Properties predicted by machine learning for real and hypothetical materials (not first-principles results).

With ML-r²SCAN, we obtain for the tetragonal Ta3Zn2Al2(112) surface [I4/mmm, No. 139] a WF of 4.26 eV.
Calculations on the rhombohedral Zr2MnFe3(21-31) surface [R-3m, No. 166] with ML-r²SCAN yield a WF of 3.56 eV.
With ML-r²SCAN, we obtain for the triclinic EuTi4Cu4O3(103) surface [P1, No. 1] a WF of 3.42 eV.
Calculations on the orthorhombic Mn3Ge(001) surface [Cmcm, No. 63] with ML-r²SCAN yield a WF of 4.32 eV.